formula; space group; method; result
Zr3Fe5Al; C2/m; ML-r²SCAN; real part of the dielectric function at 633 nm -1.3
(1-13) CaFeP2O7 surface; P-1; ML-r2SCAN+U; predicted surface gap 3.26 eV